Output of a DFT surrogate for real and hypothetical materials (not calculations)

Q: What does ML-r²SCAN+rVV10 give for LiKRuBr6 (P312)?
A: The hole eff. mass is 6 m_e.

Task: estimate the ML-r²SCAN+rVV10 result for GeSc2Te4 (Pbam).
Answer: hole eff. mass 0.4 m_e